These calculated values have been blurred a little, so none is exact

zincblende gallium monoarsenide [F-43m], Li_i-Ga_As associate | approximate HSE06 | binding energy for neutral defects (energy released on pairing): 1.12 eV
fluorite calcium difluoride, Y_Ca-Na_Ca associate | approximate HSE06 (remark: the host may rearrange around Na_Ca–Y_Ca(-2); the host may rearrange around Y_Ca(-1)) | binding energy for (Na_Ca-Y_Ca)′′ formed from Na_Ca′ + Y_Ca′ (energy released on pairing): -0.1 eV
zircon-type hafnium(IV) silicate, Si_Hf-P_Si associate | approximate HSE06 | binding energy for (P_Si-Si_Hf)′ formed from P_Si^{•} + Si_Hf′′ (energy released on pairing): 1.29 eV
4H-carborundum, V_Si-P_C associate | approximate HSE06 (remark: P_C–v_Si(0) can rearrange into a lower defect; P_C–v_Si can rearrange into a lower defect; v_Si can rearrange into a lower defect) | binding energy for neutral defects (energy released on pairing): 4.9 eV
NiSi2 [Fm-3m], H migration by the interstitial mechanism, fluorite-type | approximate r²SCAN (remark: The final single points moved r2SCAN's barrier by +0.24 eV, so it depends on the k-points, or on which electronic state a run finds) | energy barrier for three-dimensional migration: 0.26 eV
HfO2 [Pca21], C on O's site next to N on O's site | approximate HSE06 (remark: C_O–N_O(+5) may not be converged; the host may rearrange around C_O(+6); C_O(+6) may not be converged) | binding energy for (C_O-N_O)^{•••••} formed from C_O^{••••••} + N_O′ (energy released on pairing): 2.34 eV
w-aluminium nitride, Ti_Al-Ge_Al associate | approximate HSE06 | transition level ε(+1/-1) measured from the VBM: 4.3 eV
h-boron nitride, H_i-O_N associate | approximate HSE06 | binding energy for E_F = E_v + E_g/2 (energy released on pairing): 1.65 eV
ordered Hf0.5Zr0.5O2 [Pc], La_Zr-C_O associate, chemically ordered alloy | approximate HSE06 (remark: the host may rearrange around C_O–La_Zr(+5); C_O–La_Zr(+5) may not be converged; the host may rearrange around C_O–La_Zr(+3)) | transition level ε(+5/+3) measured down from the CBM: 2.82 eV
diamond cubic elemental silicon [Fd-3m], Sn_Si-Ga_Si associate | approximate HSE06 | transition level ε(0/-1) measured from the VBM: -0.19 eV
alpha-quartz silicon(IV) oxide [P3221], H_i-V_Si associate | approximate HSE06 | transition level ε(+1/0) measured down from the CBM: 5.8 eV
ordered zincblende In0.5Ga0.5As [P-4m2], K_i diffusion, q = +1 | approximate r²SCAN | energy barrier for three-dimensional migration: 1.37 eV
monoclinic zirconium(IV) oxide [P21/c], vacancy-mediated fluorine diffusion on the oxygen sublattice, q = +1 | approximate HSE06 | migration barrier within the (1 0 0) plane: 2.89 eV
C-type scandium sesquioxide, V_O-F_O associate | approximate HSE06 | binding energy for (F_O-V_O)^{•••} formed from F_O^{•} + V_O^{••} (energy released on pairing): -0.47 eV
corundum aluminum(III) oxide [R-3c], Br_i diffusion, q = +1 | approximate r²SCAN | energy barrier for three-dimensional migration: 1.5 eV
zircon (ZrSiO4), V_O-N_O associate | approximate HSE06 | binding energy for (N_O-V_O)′′′ formed from N_O′ + V_O′′ (energy released on pairing): -0.6 eV
carbon [Fd-3m], Mg_C-B_C associate | approximate HSE06 | transition level ε(0/-1) measured from the VBM: 1.83 eV
zinc-blende GaP [F-43m], N on P's site next to O on P's site | approximate HSE06 | binding energy for (N_P-O_P)^{×} formed from N_P^{×} + O_P^{×} (energy released on pairing): 0.63 eV
monoclinic gallium sesquioxide, Ga_i-N_O associate | approximate HSE06 | binding energy for (N_O-Ga_i)^{×} formed from N_O′ + Ga_i^{•} (energy released on pairing): 1.17 eV
wurtzite GaN [P63mc], Be on Ga's site next to Fe on Ga's site | approximate HSE06 | binding energy for n-type limit, E_F = E_c (energy released on pairing): -0.32 eV
bixbyite diindium trioxide [Ia-3], point defect S_O | approximate HSE06 (remark: the host may rearrange around S_O(+6); S_O(+6) may not be converged; the host may rearrange around S_O(+4); S_O(+4) may not be converged) | transition level ε(+6/+4) measured from the VBM: 0.47 eV
orthorhombic disilicon dinitride oxide [Cmc21], Cl_i diffusion, q = -1 | approximate HSE06 | migration barrier along [0 0 1]: 0.58 eV
bixbyite yttrium sesquioxide, O_i-H_i associate | approximate HSE06 | transition level ε(-1/-3) measured from the VBM: 3.92 eV
diamond-cubic Ge [Fd-3m], As on Ge's site next to Bi on Ge's site | approximate HSE06 | binding energy for E_F = E_v + E_g/2 (energy released on pairing): -0.43 eV